Approximate values from a learned model for materials that may not exist (not simulated directly):

ML-HSE06 + SOC run on In0.125Ga0.875As–AlAs0.75Sb0.25 heterointerface, strained to GaAs (001) (remark: this method failed a lab check) finished: electron barrier from the first layer into the second = 0.18 eV
ML-HSE06 + SOC run on In0.375Al0.4375Ga0.1875As–AlAs heterointerface, strained to InP (001) (remark: this method failed a lab check) finished: electron barrier from the first layer into the second = 0.16 eV
ML-HSE06 + SOC run on Si0.6875Ge0.3125–In0.1875Al0.8125As0.4375P0.5625 heterointerface, strained to Al0.3125Ga0.6875P (110) (remark: this method failed a lab check) finished: electron barrier from the first layer into the second = -0.13 eV
ML-HSE06 + SOC run on ZnS0.3125Te0.6875–In0.5625Al0.4375P heterointerface, strained to GaAs (001) (remark: this method failed a lab check) finished: electron barrier from the first layer into the second = -0.17 eV
ML-HSE06 + SOC run on GaAs0.875P0.125/In0.1875Al0.8125P on InP(110) (remark: this method failed a lab check) finished: electron barrier from the first layer into the second = 0.39 eV
ML-HSE06 + SOC run on Al0.5625Ga0.4375As0.5Sb0.5/In0.25Al0.6875Ga0.0625As on InP(001) (remark: this method failed a lab check) finished: electron barrier from the first layer into the second = -0.26 eV
ML-HSE06 + SOC run on GaAs0.3125P0.6875–InP heterointerface, strained to GaAs (001) (remark: this method failed a lab check) finished: electron barrier from the first layer into the second = -0.33 eV
ML-HSE06 + SOC run on AlAs–Al0.75Ga0.25As0.8125P0.1875 heterointerface, strained to GaAs (001) (remark: this method failed a lab check) finished: electron barrier from the first layer into the second = 0.05 eV
ML-HSE06 + SOC run on InAs0.5P0.5/In0.25Al0.75As on In0.375Al0.625As(001) (remark: this method failed a lab check) finished: electron barrier from the first layer into the second = 0.77 eV
ML-HSE06 + SOC run on In0.375Al0.1875Ga0.4375N–GaN heterointerface, strained to Mg0.0625Zn0.9375O (0001) (remark: this method failed a lab check) finished: electron barrier from the first layer into the second = 0.64 eV
ML-HSE06 + SOC run on In0.75Al0.25As0.125P0.875–Al0.625Ga0.375As heterointerface, strained to GaAs (001) (remark: this method failed a lab check) finished: electron barrier from the first layer into the second = 0.19 eV
ML-HSE06 + SOC run on In0.3125Ga0.6875As0.5P0.5–Cd0.625Mg0.375Se heterointerface, strained to In0.875Ga0.125P (001) (remark: this method failed a lab check) finished: electron barrier from the first layer into the second = -0.03 eV